Properties predicted by machine learning (not simulated directly):

| Crystal | Symmetry | Case | Theory | Result |
|---|---|---|---|---|
| Sr3(BO3)As | P63/mmc | neutral B vacancy, B-rich | ML-r²SCAN | E_form 8.8 eV |
| Sb3Au4Zn | C222, No. 21 | - | ML-r²SCAN | estimated band gap 0.0 eV |
| Bi2Ag2SeS3 | C2, No. 5 | neutral missing Bi atom (V_Bi), under bismuth-rich conditions | ML-r²SCAN | E_form 2.1 eV |
| CH10AlFN2O6As2 | Cmcm, No. 63 | - | ML-r2SCAN+rVV10 | electron effective mass m* 0.8 m₀ |